Compound; Space group; Method; Optical dielectric constant calculated with r2SCAN
RuTaO5; C2, monoclinic; ML-r2SCAN; 10.0